compound; space group; functional; highest plasma frequency [eV]
strontium rhodium arsenide (Sr2Rh6As5); I4/mmm, no. 139; ML-r²SCAN; 3.90
copper telluride (Cu3Te4); C2/m, no. 12; ML-r²SCAN; 5.47
Al8AgIr3Pd3Ru; P4/mmm, no. 123; ML-r²SCAN; 5.31
intermetallic Ta2Co5Pt11Rh8; R-3m, no. 166; ML-r²SCAN; 4.28
intermetallic Ti5PtCo4; P4/mmm, no. 123; ML-r²SCAN; 3.99
intermetallic Ti2Nb2Co; I4/mmm, no. 139; ML-r²SCAN; 5.52
rubidium silver titanium oxide (RbAg2TiO8); Cmmm, no. 65; ML-r2SCAN+U; 2.52
intermetallic SrYZn3; Cmcm, no. 63; ML-r²SCAN; 4.64
intermetallic CrRu6Ir2; C2/m, no. 12; ML-r²SCAN; 5.44
titanium ditelluride; C2/m, no. 12; ML-r2SCAN+rVV10; 2.82
ordered Mg0.2Zn0.8Zr; P4/mmm, no. 123; ML-r²SCAN; 2.03
Hg2GaGeSe4; I-4; ML-r2SCAN+rVV10; 2.24